Y₅Ga₃ [I4/mcm] by ML-DFT-r2SCAN => average linear thermal expansion coefficient at 300 K 12.2 ppm/°C